Machine-learning estimates, not calculations

With ML-HSE06, we obtain for Si on C's site next to Sn on C's site in C (Fd-3m) (remark: shallow levels aren't counted) a transition level above valence band (+1/0) of 1.18 eV.

With ML-HSE06, we obtain for the Ti_C-F_i complex in 3C-SiC (remark: shallow levels aren't counted) a thermodynamic charge transition level (+3/+1) from the valence band of 0.34 eV.

Calculations on Al on Hf's site next to interstitial O in polar orthorhombic HfO2 with estimated HSE06 (remark: shallow levels aren't counted) yield a location of ε(-1/-3) above the valence band edge of 2.59 eV.

With ML-predicted HSE06, we obtain for Br substituting for O next to Ta substituting for Zr in HfZrO4 (Pc) (an ordered alloy) (remark: shallow levels aren't counted) a ε(+1/0) − E_V of 4.68 eV.

Calculations on substitutional Ta on the Zr site immediately neighbouring In occupying one Zr site in monoclinic ZrO2 (P21/c) with ML-HSE06 (remark: shallow levels aren't counted) yield a +2/+1 thermodynamic level (from VBM) of 0.28 eV.

Calculations on a nearest-neighbor pair of a H interstitial and Zn on the Ge site in alpha-quartz GeO2 with ML-predicted HSE06 (remark: shallow levels aren't counted) yield a position of the +1/0 level above the VBM of 1.21 eV.

Calculations on the Mn_Al-V_N pair in wurtzite AlN (P63mc) with ML-HSE06 (remark: shallow levels aren't counted) yield a transition level above valence band (+3/+2) of 0.49 eV.

Calculations on the nearest-neighbour configuration of an extra Cu atom between lattice sites and the Te-on-Si substitution in silicon with surrogate HSE06 (remark: shallow levels aren't counted) yield a +2/+1 level, VBM-referenced of 0.32 eV.